Machine-learning estimates, not calculations

4H-CSi, nearest-neighbor Fe_{i}–B_{C} pair | estimated HSE06 | binding energy (positive if they attract) (Fermi level at the valence band's top) 1.66 eV
monoclinic HfO2 in P21/c, interstitial Co next to interstitial Co | estimated HSE06 | binding energy (positive if they attract) (Co_i(+2) + Co_i(+2) → Co_i–Co_i(+4)) -0.71 eV
CuAu-type In0.5Ga0.5As, nearest-neighbor F_{i}–Na_{In} pair, an ordered alloy | ML-predicted HSE06 | binding energy (positive if they attract) (Na_In(-2) + F_i(+1) → Na_In–F_i(-1)) 1.1 eV
diamond cubic Si, nearest-neighbor Fe_{i}–As_{Si} pair | estimated HSE06 | binding energy (positive if they attract) (Fermi level at mid-gap) -0.17 eV
beta-Ga2O3, nearest-neighbor Sb_{Ga}–Be_{Ga} pair | ML-HSE06 | binding energy (positive if they attract) (Be_Ga(-1) + Sb_Ga(+2) → Be_Ga–Sb_Ga(+1)) 1.03 eV
wurtzite AlN, nearest-neighbor Mn_{i}–S_{N} pair | ML-HSE06 | binding energy (positive if they attract) (Fermi level at the valence band's top) -1.85 eV
sapphire (Al2O3), nearest-neighbor Co_{i}–Y_{Al} pair | ML-estimated HSE06 | binding energy (positive if they attract) (Y_Al(0) + Co_i(+2) → Y_Al–Co_i(+2)) 0.18 eV
indium gallium zinc oxide InGaZnO4 in P2/m, #10, nearest-neighbor V_{Ga}–Y_{In} pair, an ordered alloy | ML-estimated HSE06 | binding energy (positive if they attract) (Y_In(+1) + v_Ga(0) → Y_In–v_Ga(+1)) 0.8 eV
Ge-I, nearest-neighbor O_{Ge}–In_{Ge} pair | ML-predicted HSE06 | binding energy (positive if they attract) (In_Ge(-1) + O_Ge(0) → In_Ge–O_Ge(-1)) 1.18 eV
c-BN, nearest-neighbor S_{N}–Ga_{N} pair | surrogate HSE06 | binding energy (positive if they attract) (Ga_N(+1) + S_N(+1) → Ga_N–S_N(+2)) -0.48 eV
zinc-blende CdTe in F-43m, Fe on Cd's site next to Se on Te's site | surrogate HSE06 | binding energy (positive if they attract) (Fermi level at mid-gap) 0.14 eV
monoclinic ZrO2 in P21/c, Ta on Zr's site next to interstitial Be | ML-HSE06 | binding energy (positive if they attract) (Ta_Zr(0) + Be_i(0) → Ta_Zr–Be_i(0)) 0.3 eV